# Learned estimates of DFT results for materials that may not exist

When Nb6BeSn (Pm-3) is calculated with ML-r²SCAN, the interband ε2 (1.25 eV) is 39.1. When LiGaSnTe3 (Cmcm) is calculated with ML-r2SCAN+rVV10, the interband ε2 (1.25 eV) is 5.12. We ran ML-r²SCAN on PdAu2In (I4/mmm) and found that its interband ε2 (1.25 eV) is 6.7. When Sc3VSn2N2 (P3m1) is calculated with ML-r²SCAN, the interband ε2 (1.25 eV) is 26.2.